ML-r²SCAN gives tetragonal Hf3TaMn9Ga3C8Se2 (P4/nmm) an elastic modulus c44 of 45.7 GPa.
ML-r²SCAN gives monoclinic calcium indium fluoride (Ca2InF7) (P21/c) a density-of-states mass md* for holes of 19.9 m_0.